Surrogate-model predictions

Calculations on the Mg-Ti pair (Mg_Zr–Ti_Hf) in HfZrO4 in Pc (ordered arrangement of the alloy atoms) with ML-HSE06 (remark: shallow levels aren't counted) yield a double donor level (2+/+) above E_v of 0.41 eV.
Calculations on C on Al's site next to Hf on Al's site in theta-Al2O3 in C2/m with surrogate HSE06 (remark: shallow levels aren't counted) yield an acceptor level (0/−) above E_v of 5.36 eV.
Calculations on the Si-Na pair (Si_N–Na_i) in β-Si3N4 with surrogate HSE06 yield a binding energy E_b (energy cost of separating the pair) for Si_N^- + Na_i^- → (Si_N–Na_i)^2- of 0.62 eV.
With ML-predicted HSE06, we obtain for the Br-Zr pair (Br_N–Zr_Al) in AlN (remark: shallow levels aren't counted) an acceptor level (0/−) above E_v of 5.11 eV.